amorphous Zr53W39As8 oxide / ML-r2SCAN+rVV10 (remark: a learned potential made the glass) / Young's modulus of elasticity: 69 GPa
KGe3As3 [Pnma] / ML-r2SCAN+rVV10 / K0: 27.5 GPa
amorphous SiO2/HfO2 with a mixed-oxide dipole layer (50% Mg, 50% Tl) / ML-r2SCAN meta-GGA (remark: a learned potential made the glass; this method failed a lab check; the HfO2 is largely crystalline) / shift in threshold voltage: -0.831 V
NaTlBr4 [P21212] / ML-r2SCAN meta-GGA / ion-clamped dielectric constant (r²SCAN): 3.84